tetragonal MnAl(001)/hexagonal CdSe(10-10) stack by ML-r2SCAN+rVV10 (remark: this method failed a lab check) → interfacial work of separation 1.51 J/m^2
hexagonal K3Bi(0001)/corundum-type Mg4Nb2O9(0001) stack by ML-r2SCAN+rVV10 (remark: this method failed a lab check) → interfacial work of separation 1.00 J/m^2
cubic GaP(110)/orthorhombic CaZrO3(010) stack by ML-r2SCAN+rVV10 (remark: this method failed a lab check) → interfacial work of separation 0.99 J/m^2
bixbyite Dy2O3(110)/rhombohedral CsICl2(01-12) stack by ML-r2SCAN+rVV10 (remark: this method failed a lab check) → interfacial work of separation 0.46 J/m^2